Surrogate-model predictions

At the ML-predicted HSE06 level, Mn atom at an interstitial site carrying total charge +4 in α-Al2O3 shows a kinetic barrier to long-range diffusion of 3.6 eV.
According to ML-HSE06, As_Si–V_Si pair [-2] in SiC (3C) has a kinetic barrier to long-range diffusion of 3.38 eV.
At the ML-HSE06 level, the +1 state of interstitial Mn in LiTaO3 (space group R3c) (rhombohedral) shows a migration barrier of 1.18 eV.
At the ML-estimated r2SCAN level, F_O bound to a nearest-neighbour O vacancy carrying total charge +3 in Sc2O3 (space group Ia-3) (bixbyite) shows a migration barrier of 1.05 eV.
According to ML-predicted r2SCAN, interstitial Ta atoms in the +1 charge state in GaP (space group F-43m) (zinc-blende) has an energy barrier for diffusion (excluding formation) of 1.61 eV.
At the ML-estimated r2SCAN level, the -2 state of substitutional Mo on the Zr sublattice diffusing with a Zr vacancy in ZrO2 (space group P42/nmc) (tetragonal) shows a migration barrier of 3.42 eV.
According to ML-estimated r2SCAN, Mo_i, q = +4 in SnO2 (rutile) has a long-range migration barrier of 1.37 eV.
At the estimated r²SCAN level, vanadium migration by the interstitial mechanism in InP (space group F-43m) (zinc-blende, charge +1) shows a migration barrier of 1.04 eV.
At the ML-estimated HSE06 level, Zr_int^+4 in rhombohedral LaAlO3 shows an activation energy for migration of 2.92 eV.
According to surrogate r2SCAN, Be_int^0 in bulk 2H-WS2 has a migration barrier of 0.93 eV.
At the surrogate r2SCAN level, migration of interstitial silver in GeO2 (space group P3121) (α-quartz, charge +2) shows a kinetic barrier to long-range diffusion of 0.25 eV.
At the ML-predicted r2SCAN level, the Zr interstitial with charge +4 in C (diamond-cubic) shows an energy barrier for diffusion (excluding formation) of 2.74 eV.